crystal & functional & remark & electron barrier [eV] \\
\hline
amorphous Ge0.7In0.3O1.85 on GaN & ML-r²SCAN with hybrid band edges & a learned potential made the glass; this method failed a lab check & -0.2 \\
a-ErO0.33N0.78–4H-SiC interface & ML-r²SCAN with hybrid band edges & a learned potential made the glass; this method failed a lab check; 4f levels left out & -0.7 \\
amorphous IrO2 on monolayer WS2 & ML-r²SCAN with hybrid band edges & a learned potential made the glass; this method failed a lab check & 0.3 \\
a-Tb2O3–1L-MoS2 interface & ML-r²SCAN with hybrid band edges & a learned potential made the glass; this method failed a lab check; 4f levels left out & 3.3 \\